1. AlAg<sub>3</sub>SiO<sub>5</sub> (P-3m1): ML-DFT (r2SCAN) formation energy from the elements -1.7 eV atom⁻¹
2. Be5CO5 (Pmn21): ML-DFT (r2SCAN) formation energy from the elements -2.5 eV atom⁻¹